Output of a DFT surrogate.

crystal & space group & case & theory & remark & result \\
\hline
TiHfO4 & Cm & Hf vacancy & ML-HSE & further charges may be stable & (−/0) defect level above the top of the valence band 1.37 eV \\
bilayer TiBr$_{3}$ (space group 151) & - & - & ML-r2SCAN+rVV10 & this method failed a lab check & W$_{sep}$ 0.191 J m⁻² \\
Mg4BaO5 & C2/m & (101) surface & ML-r²SCAN & - & ionization potential (IP) 4.14 eV \\
Ga$_{5}$RhTi$_{2}$ & P4/mmm & (201) facet & an ML model of the study of adsorption in HSE06 (starting from r2SCAN's structures) & - & adsorption energy E$_{ads}$ of H at the HSE06 level -0.41 eV \\
Fm-3m Au(100) on Fd-3m MgCu2(110) & - & - & ML-r2SCAN+rVV10 & this method failed a lab check & ideal work of separation 2.99 J m⁻² \\
film of SiB$_{3}$(100) [Imma] on CuAl(11$\bar{2}$) [C2/m] & - & - & ML-r2SCAN+rVV10 & this method failed a lab check & ideal work of separation 3.25 J m⁻² \\
AgLaSn & P6$_{3}$mc & neutral missing Sn atom, Sn-rich & ML-r²SCAN & - & ΔE$_{f}$ 3.11 eV \\
C$_{3}$Nb$_{2}$Zr & Cmcm & - & ML-r²SCAN & - & predicted band-gap energy 0.00 eV \\
ordered MoSe$_{0.5}$S$_{1.5}$ & P3m1 & Ni-on-Mo substitution & ML-r2SCAN+rVV10 with HSE06 band edges & further charges may be stable & (0/+) defect level above the top of the valence band 0.14 eV \\
GeNaO$_{10}$Ta$_{3}$ & Cc & - & ML-r²SCAN & - & ε$_{∞}$ 4.38 \\
BaMg$_{2}$SnTe$_{4}$ & I$\bar{4}$2m & Tb-on-Mg substitution & ML-r2SCAN+rVV10 with HSE06 band edges & further charges may be stable; 4f levels left out & (0/+) defect level above the top of the valence band 1.17 eV \\
TiN(001) on a baddeleyite-structured ZrO$_{2}$($\bar{1}$11) substrate & - & - & ML-r2SCAN+rVV10 with HSE06 band edges & - & n-SBH 0.95 eV \\
Be2Fe on AlN(10-10) & - & - & ML-r2SCAN with HSE06 band edges & this method failed a lab check & n-SBH 2.66 eV \\
melt-quenched amorphous Al–Hf–Zr–O–N (16.3 at.% Al, 11 at.% Hf, 10.6 at.% Zr, 50.9 at.% O and 11.2 at.% N) & - & - & ML-r2SCAN+rVV10 & a learned potential made the glass & modulus of elasticity 153 GPa \\
CdPSbSn & Cc & C-on-P substitution & ML-DD-RSH-CAM & further charges may be stable & (−/0) defect level above the top of the valence band 0.00 eV \\
1L WS$_{2}$ supported on As(01$\bar{1}$2) & - & - & ML-r2SCAN+rVV10 with HSE06 band edges & this method failed a lab check & n-SBH 0.65 eV \\